Values estimated by a neural network for real and hypothetical materials

ML-r2SCAN+U gives K₂BaMg₆Ti₆O₂₀ in R3̄ a heat of formation of -3.15 eV per atom.

ML-r²SCAN predicts that YLaPd5Ge2 in P4/mmm has a rigidity modulus of 41.2 GPa.

ML-r2SCAN+rVV10 predicts that a TiSi₂(010) (Cmcm)/hexagonal CuAlO₂(101̄0) stack (remark: this method failed a lab check) has a W_sep of 1.58 J/m2.

ML-r²SCAN gives Na (001) in Fm3̄m a work function Φ of 2.65 eV.